# ML estimates for real and hypothetical materials

ML-r2SCAN predicts that LaHfCu$_{10}$ (space group Pmmm) has a G-modulus of 44 GPa.
ML-r2SCAN+rVV10 predicts that Ca$_4$OS$_2$ (space group Cmcm) has a plasma frequency ω$_p$ of 1.5 eV.
ML-r2SCAN with HSE06 band edges gives a Ni$_\text{Ge}$ center in NiGeO$_3$ (space group R$\bar{3}$) (growth conditions giving the lowest defect formation energy) (remark: further charges may be stable) a defect formation energy with E$_F$ halfway between the VBM and CBM of 1.0 eV.
ML-r2SCAN predicts that SrPZnSn$_2$ (space group P4/nmm) has a plasma frequency ω$_p$ of 5.1 eV.
ML-HSE06 gives Sr$_2$HfPoO$_6$ (space group C2/m) (remark: without LO-TO splitting) a maximum zone-center phonon frequency (no LO-TO splitting) of 738 1/cm.
ML-r2SCAN gives Si$_2$Fe$_2$O$_7$ (space group P$\bar{1}$) a static dielectric constant ε$_0$ of 12.
ML-r2SCAN predicts that Cu at infinite dilution in bcc calcium has a solution energy relative to the elemental solute of 0.7 eV.
ML-r2SCAN+rVV10 predicts that tantalum carbide (100) grown on aluminum fluoride (01$\bar{1}$2) (remark: this method failed a lab check) has a work per unit area to separate the interface into two free surfaces of 0.5 J/m².